Predictions of a model fitted to DFT for materials that may not exist.

When cubic Gd2SrO4 (Fd-3m, cubic) is calculated with ML-r2SCAN, the static k value is 15. We ran ML-r2SCAN+U+rVV10 and HSE06 on Mn(HSeO3)2·2H2O (P21/c) and found that its static k value is 6.0. We ran ML-r2SCAN on orthorhombic In3Al3ScCa4BO16 (Pnma, orthorhombic) and found that its static k value is 13. When orthorhombic Gd2SrBaSi4O13 (Cmcm, orthorhombic) is calculated with ML-r2SCAN, the static k value is 10.